Estimates, from a fitted model

For each compound: ML-estimated refraction index; ML-estimated thermal conductivity [W/(m K)]; ML-estimated Young's modulus [GPa]; ML-estimated mean atomic volume [Å³]; ML-estimated bulk modulus B [gigapascals]
Ba₂Li₆C₄SO₁₆ is 1.61 1.56 71 11.37 53
NiF₂H₄O₂ is 1.50 3.15 61 8.49 39.8
SrYb₂Al₂Te₄S₃ is 2.61 0.84 49.8 27.7 40.2
potassium lead fluoride K₂PbF₆ is 1.46 1.67 29.1 15.77 23.9
iron potassium sodium oxide FeK₂.₈₈Na₀.₁₂O₃ (space group Cc) is 1.74 1.52 42.1 18.10 44.6
RbMg2Ti4AgO10F2 is 2.05 1.70 145 12.45 117
(NH4)2IrBr6 is 1.97 1.24 18.9 16.24 15.3
RbK2ZrF7 is 1.39 0.92 37.3 17.68 27.4